ML-DFT (r2SCAN) predicts that the (111) surface plane of Nb2WMo in F-43m, No. 216 has a specific surface energy of 3.07 J/m^2. ML-DFT (r2SCAN) gives Ta2Co on diamond(110) an interfacial energy σ of 3.53 J/m^2. ML-DFT (r2SCAN) predicts that Ti2Cr2AlN3 in P63mc has a shear modulus G of 142 GPa. an ML model of the study of adsorption in HSE06 (starting from r²SCAN's structures) predicts that the (10-10) surface plane of Ag5Ge3B in P63/mcm, No. 193 has an OH adsorption energy (HSE06) of -0.19 eV. ML-HSE06 with spin–orbit coupling gives the Al0.0625Ga0.9375As0.9375Sb0.0625–In0.0625Al0.3125Ga0.625As heterointerface on GaAs(001) (remark: this method failed a lab check) a valence-band edge of the first layer above that of the second layer of 0.23 eV. ML-r²SCAN on a learned potential's paths gives Si migration by the interstitial mechanism in Hf2Si3 in Cmcm (path: the easiest) an Em of 0.71 eV. ML-r²SCAN with HSE06 band edges gives the tantalum diboride–aluminum nitride (0001) interface (remark: this method failed a lab check) a Schottky barrier Φn of 2.74 eV. ML-DFT (r2SCAN) predicts that KTlCO3 in P-3m1, No. 164 (at T = 300 K) has a lattice thermal conductivity κ_pure of isotopically pure material of 0.74 W/m·K. ML-DFT (r2SCAN) predicts that Ba2CaSn3O6 in Fmmm, No. 69 has a hole eff. mass of 0.64 mₑ. ML-hybrid DFT (HSE06) gives a bismuth vacancy in Pb7Bi4Se13 in C2/m, No. 12 (remark: further charges may be stable) a (0/-) CTL above the VBM of 0.02 eV. ML-DFT (r2SCAN) gives the (100) surface plane of Li2TaNbO4 in Pmma, No. 51 an ionization potential of 1.59 eV. ML-DFT (r2SCAN) predicts that the (021) surface of Co6GaTi5 in Cmmm has a specific surface energy of 2.66 J/m^2. ML-r²SCAN+rVV10 gives BL TiTeS (remark: this method failed a lab check) a work of separation of 0.319 J/m^2. ML-DFT (r2SCAN) predicts that the (001) surface plane of Ti2VGa2 in Pmm2, No. 25 has a specific surface energy of 1.90 J/m^2. ML-hybrid DFT (HSE06) gives the (110) surface plane of Ra3In2P4 in C2/c, No. 15 (from the bulk band edges) an ionization potential of 3.54 eV. ML-r²SCAN with HSE06 band edges gives a ruthenium vacancy in TaSbRu2IF in P21/c, No. 14 (remark: further charges may be stable) a (+/0) CTL above the VBM of 0.54 eV. ML-DFT (r2SCAN) gives a dilute solid solution of yttrium in bcc vanadium metal a heat of solution ΔH_sol from the pure element of 2.64 eV. ML-r²SCAN with hybrid band edges predicts that amorphous Y0.9La0.1O1.29N0.14 on Si3Ge (remark: a learned potential made the glass; this method failed a lab check) has an electron injection barrier of 1.62 eV. ML-DFT (r2SCAN) predicts that the (11-24) surface plane of MnPtRh in P63/mmc, No. 194 has a vacuum work function of 4.69 eV. ML-HSE06 with spin–orbit coupling gives the AlAs1−xSbx (x = 0.3125)–Al0.25Ga0.75As0.8125P0.1875 heterointerface on GaSb(110) (remark: this method failed a lab check) a conduction-band edge of the second layer above that of the first layer of -0.73 eV. an ML model of a learned potential gives a-Ge13As19Te36Se32 a density (d) of 4.76 g/cm³. ML-DFT (r2SCAN) predicts that Gd3Dy9Ni4Rh8 in Pm has a bulk modulus B of 97 GPa. ML-HSE06 with spin–orbit coupling gives the In0.6875Ga0.3125As0.8125P0.1875–gallium arsenide heterointerface on GaAs(001) (remark: this method failed a lab check) a conduction-band edge of the second layer above that of the first layer of 0.42 eV. ML-r²SCAN+rVV10 gives amorphous Sb40As9Te51 (remark: a learned potential made the glass) a formation energy per atom of 0.03 eV/atom.